Estimates, from a fitted model

Columns: ML-estimated specific resistance [μΩ cm]; ML-estimated Debye temperature [kelvins]
BaFeNiP2, 65 352
CuGa, 11.1 344
WSi, 46.6 491
PtSn2Al4Nd, 47.2 312
Al4Ag, 9.1 368
La3Ge4, 199 270
InZrHfC, 26.1 383
Zn0.8Mg0.2Bi (Fm-3m, #225), 65 150
La0.95Ho0.05, 86 146
CrNi3O, 67 412
CoGdPO, 175 363
CaCu1.86P1.94B0.06 (I4/mmm, #139), 37.2 346
Ir2Zn2Si, 56 309
LiTaB2, 32.0 531
Pd2Lu, 32.0 244
Tm2Si5Rh3, 107 383
Nb2Te3, 273 195
B8Nb7Mn3, 43.5 700
SbAsTe, 131 198
AgSmGe, 111 306
AuLaSi, 157 260
AlBaI, 99 163
MgMn2B2, 170 632
Ni2LaB2, 58 379
Pt2SnY, 43.5 237
Mn2HoGe2, 117 329
Pt2Cr2Eu (I4/mmm, #139), 78 226
BTa4S8, 229 298